Task: estimate the ML-r2SCAN+rVV10 with HSE06 band edges result for P213 CoSi(110) on C2/c Nb2O5(100) (remark: this method failed a lab check).
Answer: n-SBH 0.28 eV

Q: What does ML-r2SCAN+rVV10 give for glassy Al₀.₅₈Nb₀.₄₂O₁.₉₂ (remark: a learned potential made the glass)?
A: The density ρ is 3.97 g/cc.

Q: What does ML-r²SCAN give for ThNiAuGaAl (P4/nmm)?
A: The shear modulus of elasticity is 46.5 GPa.

Task: estimate the ML-r2SCAN+U result for the (11-1) surface of YMoO4 (C2/c) (from the bulk band edges).
Answer: valence band maximum below the vacuum level 5.76 eV

Task: estimate the ML-HSE06 result for carbon replacing oxygen in silver(I) selenite (P2₁/c) (remark: further charges may be stable).
Answer: (0/1−) charge transition level above the VBM 2.01 eV

Task: estimate the ML-r2SCAN with HSE06 band edges result for an YAu contact to InAlP₂(001) (remark: this method failed a lab check).
Answer: n-SBH 0.77 eV

Task: estimate the ML-HSE06 result for RbK₂BiCl₆ (C2/c).
Answer: estimated energy gap 4.98 eV

Q: What does ML-r2SCAN+rVV10 with HSE06 band edges give for Fm-3m PrH2(111) on P63mc CdSe(11-20) (remark: this method failed a lab check; 4f levels left out)?
A: The n-SBH is -0.35 eV.

Task: estimate the ML-r²SCAN result for a crystalline Ti₃PdC₄ electrode on a-HfO₂ (remark: a learned potential made the glass; this method failed a lab check).
Answer: effective metal work function 4.64 eV

Task: estimate the ML-r²SCAN result for ErScN₂ (R-3m).
Answer: shear modulus of elasticity 153 GPa

Task: estimate the ML-HSE06 result for ClAsF6 (C2/c).
Answer: estimated energy gap 5.19 eV

Q: What does ML-r2SCAN+rVV10 with HSE06 band edges give for nitrogen replacing oxygen in germanium(II) oxide (Pnma) (defect formation energy minimized over growth conditions) (remark: further charges may be stable)?
A: The formation energy ΔE_f with the Fermi level at the center of the bandgap is 1.01 eV.

Task: estimate the ML-HSE06+SOC result for an In₀.₁₈₇₅Ga₀.₈₁₂₅As₀.₂₅Sb₀.₇₅/InAs heterostructure on InP(110) (remark: this method failed a lab check).
Answer: ΔE_c (second layer relative to the first layer) -0.66 eV

Q: What does ML-r2SCAN+rVV10 give for monolayer PdSe2 on CoSi2(111)?
A: The unrelaxed work of adhesion is 2.07 J/m².

Q: What does ML-r2SCAN+rVV10 with HSE06 band edges give for a film of Mg(0001) on BeAl₂O₄(101)?
A: The n-SBH is 3.56 eV.

Q: What does ML-r²SCAN give for Al₂CS (R3m)?
A: The ΔE_f is -0.72 eV/atom.

Task: estimate the ML-r²SCAN result for Mo₂TaNi₅ (Amm2).
Answer: K_0 255 GPa

Q: What does ML-r2SCAN+rVV10 with HSE06 band edges give for the Al(111)–monolayer WSSe (Se side down) interface (remark: this method failed a lab check)?
A: The n-SBH is 0.87 eV.

Q: What does ML-r2SCAN+rVV10 with HSE06 band edges give for gallium replacing sulfur in hafnium trisulphide (P2₁/m) (defect formation energy minimized over growth conditions) (remark: further charges may be stable)?
A: The formation energy ΔE_f with the Fermi level at the center of the bandgap is 2.09 eV.

Task: estimate the ML-r2SCAN+rVV10 result for P63/mmc Ru(10-11) on P63/mmc Ti(0001) (remark: this method failed a lab check).
Answer: work per unit area to separate the interface into two free surfaces 6.23 J/m²

Task: estimate the ML-r²SCAN result for (C₁₂H₁₀O₄N₂)Cl₂ (C2).
Answer: optical dielectric constant 2.96

Q: What does ML-r²SCAN give for Fe₃IrZn₄ (P4/mmm)?
A: The shear modulus of elasticity is 58 GPa.

Q: What does ML-r²SCAN give for TiNi2Pd6 (C2/m)?
A: The Drude plasma frequency is 3.52 eV.

Task: estimate the ML-r²SCAN result for BaMg2TeO6 (R3).
Answer: K_0 109 GPa

Task: estimate the ML-r²SCAN result for YPtCu₄ (F-43m).
Answer: ΔE_f -0.40 eV/atom

Task: estimate the ML-r²SCAN result for glassy boron-carbon-nitrogen-hydrogen (31 at.% B, 6 at.% C, 31 at.% N and 32 at.% H, 2.038 g/cm3) (remark: a learned potential made the glass).
Answer: ε(0) 5.54

Task: estimate the ML-r²SCAN result for Ba₂Ca₄S₃O₃ (Pbcn).
Answer: r2SCAN electronic dielectric constant 4.28

Task: estimate the ML-HSE06 result for Zn₃BeS₄ (I-42m).
Answer: estimated energy gap 4.04 eV

Task: estimate the ML-r²SCAN result for a ScNi contact to InGaP₂(001).
Answer: interface energy E_int -1.09 J/m²

Q: What does ML-r2SCAN, quasi-harmonic to first order give for Ba2Zn4SnSi3 (P-4m2)?
A: The r2SCAN-calculated average linear thermal expansivity at room temperature is 16.7 10⁻⁶/K.

Task: estimate the ML-DD-r2SCANH result for K₆Li₆As₂P₄O₂₁ (P2₁/m).
Answer: estimated energy gap 8.85 eV

Task: estimate the ML-r2SCAN+rVV10 with HSE06 band edges result for a film of MnAs(10-10) (P6₃/mmc) on Bi₂TeO₆(010) (Cmce) (remark: this method failed a lab check).
Answer: n-SBH 0.31 eV